Estimates, from a fitted model

# ML-estimated elastic constant C33 [gigapascals]; ML-estimated melting point [K]
NaP(RbO2)2: 74, 1228
BaMnRuO6: 112, 1449
P4/mmm Ca3AlN3: 154, 1698
SrMg(CO3)2: 98, 1340
SrOs2Ge2: 162, 1730
In5As6: 89, 1101
Zn0.063Zr0.0378Hf0.0252Al0.874N: 335, 2293
Sn0.53Ce0.47O2: 312, 2024
LiInO3: 136, 1263
LuRu2Al2: 213, 1886
SmTaNi2B2: 302, 1835
Sc0.7Al0.3N: 391, 2514
vanadium digermanide: 332, 1442
P42/nmc Sr2SF2: 107, 1815
DyMn: 89, 1358
Mg0.99Mn0.01O2H2: 48.8, 1013
Al4C4Mo: 370, 2055
TlBiCl6: 30.7, 519
La1.9Sr0.1ZnO4: 201, 1915
K3CdBr5: 30.5, 803
Si0.94Se0.06O2: 103, 1370
selenium monoxide: 80, 496
mercuric hydride: 28.8, 302
Mg0.97Mn0.03O2H2: 48.9, 1000
Sr(HO)2 (P-3m1, #164): 35.2, 1007
Mg0.0322Sr0.0028Zr0.035Al0.93N: 334, 2419
K3LiCr2O8: 56, 989
Ti0.63Zr0.37Te2: 47.4, 1440
FePt2: 320, 1857
MgTl3CoCl7: 39.8, 701
ZnIF: 28.0, 805
PSe2: 37.4, 663